# Machine-learning estimates for possibly hypothetical materials (not calculations)

* Rb2Hf8In7Ag3Pt2 (space group P3, no. 143), (0001) facet: ML-RPBE RPBE ΔE_ads(*S) -0.9 eV
* La3YO6 (space group R-3, no. 148), (21-34) facet: an ML model of the study of adsorption in HSE06+D4 (starting from r²SCAN's structures) CO adsorption energy (HSE06+D4) -0.7 eV
* PdIn (space group C2/m, no. 12), (100) facet: an ML model of the study of adsorption in HSE06+D4 (starting from r²SCAN's structures) HSE06-D4 E_ad of S -0.8 eV
* Lu2GaAg (space group Fm-3m, no. 225), (110) facet: ML-RPBE RPBE ΔE_ads(*O) -2.7 eV
* LiB8N8 (space group Cmmm), (010) surface: ML-r2SCAN E_ads(F) from r2SCAN -0.3 eV
* SnC (space group P63mc), (10-10) surface: an ML model of the study of adsorption in HSE06 (starting from r²SCAN's structures) HSE06-calculated hydrogen adsorption energy ΔE_H -1.2 eV
* Ca4YbTi4Sb2 (space group C2/c, no. 15), (11-1) facet: ML-r2SCAN E_ads(C) from r2SCAN 1.3 eV
* Zn15Ga15Bi16P16Ru2 (space group P1, no. 1), (310) facet: ML-RPBE RPBE ΔE_ads(*H) -0.2 eV
* Ti3Te4 (space group C2/m, no. 12), (20-1) facet: ML-RPBE DFT-RPBE OH adsorption energy -0.7 eV
* BaRhCd (space group Pnma, no. 62), (101) facet: ML-RPBE RPBE ΔE_ads(*O) -0.3 eV
* GeTeO5 (space group P-1), (100) surface: ML-RPBE RPBE ΔE_ads(*H) -1.5 eV
* Ge2Os3 (space group R-3m, no. 166), (0001) facet: ML-r2SCAN E_ads(F) from r2SCAN -0.1 eV
* Sr24Ca7LaHg8 (space group P-1, no. 2), (10-1) facet: ML-RPBE RPBE ΔE_ads(*C) 2.6 eV
* ScNiSn (space group Cmcm, no. 63), (111) facet: an ML model of the study of adsorption in HSE06 (starting from r²SCAN's structures) HSE06-calculated sulfur adsorption energy ΔE_S -2.5 eV
* Ir3Be2Al (space group P-3m1, no. 164), (10-10) facet: ML-r2SCAN E_ads(H) from r2SCAN -0.9 eV
* La2Ir2Os (space group Cmce, no. 64), (010) facet: ML-BEEF-vdW, on RPBE's structures S adsorption energy (BEEF-vdW) -2.8 eV